At the ML-r2SCAN+rVV10 level, hexagonal close-packed Os (0001) deposited on tetragonal Ba2SnO4 (001) (remark: this method failed a lab check) shows a work of separation W_sep of 0.9 J m-2.
According to ML-DFT (r2SCAN), Sr3Cd4PtO14 [I41/amd] has a plasma frequency of 0.9 eV.
At the ML-DFT-PBEsol level, the neutral V_Ca defect in CaCu2Pd3 [P6/mmm] (Ca-rich limit) shows a defect formation energy of 4.2 eV.
At the ML-DFT (r2SCAN) level, a-SiO2 covered by RuNi (remark: a learned potential made the glass) shows an unrelaxed work of adhesion of 0.8 J m-2.
At the ML-r2SCAN+rVV10 level, cubic HoTl (110) deposited on cubic Si (111) (remark: this method failed a lab check) shows a work of separation W_sep of 2.4 J m-2.
At the ML-DFT (r2SCAN) level, amorphous Te78N22 oxynitride with 36% N (remark: a learned potential made the glass) shows an ε(0) of 19.
At the ML-DFT (r2SCAN) level, Ni3ScSi9 [Fd-3m] shows a plasma frequency of 3.5 eV.
At the ML-r2SCAN+U level, Ni3S8V2 [Cmc21] shows an average linear thermal expansion coefficient at 300 K of 10 ppm/K.
At the ML-r2SCAN+rVV10 level, Ca3In4Sb2Se6S6 [P21] shows a shear modulus μ of 18 GPa.
According to an ML model of the study of adsorption in HSE06 (starting from r2SCAN's structures), the (312) Au5CuZr3 surface [I4mm] has an O adsorption energy (HSE06) of -1.7 eV.
According to an ML model of the study of adsorption in HSE06+D4 (starting from r2SCAN+rVV10's structures), the (10-10) GaMnNd3S7 surface [P63] has an adsorption energy of oxygen from HSE06 with the D4 dispersion correction of 0.6 eV.
At the ML-HSE06 + spin-orbit coupling level, the In0.5625Ga0.4375As/GaAs heterojunction, (001) orientation, at the in-plane lattice constant of Al0.375Ga0.625As (remark: this method failed a lab check) shows a band offset CBM(GaAs) − CBM(In0.5625Ga0.4375As) of 0.4 eV.